Machine-learning estimates, not calculations

theta-Al2O3, V_Al-Fe_i pair
functional: ML-HSE06
pair binding energy (v_Al(-1) + Fe_i(+2) → v_Al–Fe_i(+1)): 4.3 eV

monoclinic HfO2, Hf interstitial and a single Se atom replacing O side by side
functional: ML-estimated HSE06
binding energy (attraction positive) for Se_O(0) + Hf_i(+4) → Se_O–Hf_i(+4): 0.6 eV

rhombohedral LaAlO3 (space group R-3c), Br at a site normally held by O paired with As on the O sublattice at nearest-neighbour distance
functional: estimated HSE06
binding energy (positive if they attract) (As_O(-1) + Br_O(+1) → As_O–Br_O(0)): 0.56 eV

zinc-blende AlAs, complex of substitutional Sr on the Al sublattice and the Al vacancy
functional: ML-predicted HSE06
binding energy (positive if they attract) (Fermi level at the valence band's top): 1.37 eV

low quartz (SiO2), complex of a single Li interstitial and the V_O defect at nearest-neighbour separation
functional: ML-estimated HSE06
pair binding energy for a Fermi level at the conduction band's bottom: 0.85 eV

bixbyite In2O3 (space group Ia-3), Ti on In's site next to interstitial K
functional: ML-estimated HSE06
association energy for Ti_In(+1) + K_i(+1) → Ti_In–K_i(+2): -0.19 eV

diamond cubic Si (space group Fd-3m), Ag substituting for Si adjacent to a single S atom replacing Si
functional: ML-estimated HSE06
pair binding energy (Ag_Si(-1) + S_Si(+1) → Ag_Si–S_Si(0)): 2.31 eV

4H-SiC, nearest-neighbor pair of an extra, interstitial Na atom and Be on the Si site
functional: estimated HSE06
binding energy for E_F pinned at the conduction band's bottom: 1.7 eV

β-Ga2O3, first-neighbour pair formed by an extra Li atom between lattice sites and the Li_i defect
functional: ML-predicted HSE06
binding energy at E_F = the host's own trapped hole's level: -0.19 eV

diamond, complex of substitutional Bi on the C site and a vacancy left by a missing C atom at nearest-neighbour separation
functional: ML-estimated HSE06
binding energy in the neutral charge state: 11.49 eV

ZB GaAs, B_Ga substitution paired with a Fe atom at an interstitial site
functional: ML-predicted HSE06
energy gain upon B_Ga(0) + Fe_i(+1) → B_Ga–Fe_i(+1): 0.14 eV

β-Si3N4, 1NN complex of the Re_Si substitutional defect with one Li atom in place of a host Si atom
functional: ML-estimated HSE06
binding energy (positive if they attract) (between neutral defects): 3.89 eV